Source of all values: a machine-learned model estimating the named method's output, not calculations or measurements. Some random noise has been added.

According to surrogate HSE06, the binding energy (cost of moving the two defects far apart, all species neutral) for one Hf atom in an interstitial position in the first coordination shell of the La-on-Si substitution in Si (Fd-3m) equals about 2.5 eV.
Property: defect-defect binding energy; system: one Mg atom in place of a host Si atom directly beside Ca occupying one Si site in SiGe (F-43m) (remark: all defects neutral); surrogate HSE06 value: 0.76 eV.
Within the surrogate HSE06 approximation, the defect-pair binding energy for silicon containing O at a site normally held by Si and interstitial Cl as nearest neighbours (remark: all defects neutral) takes the value 3.1 eV.
In the case of an extra Ag atom between lattice sites and a single Fe atom replacing Si on neighbouring sites in SiGe (F-43m), the binding energy (drop in energy from two distant neutral defects to one neutral pair) from surrogate HSE06 is 1.69 eV.
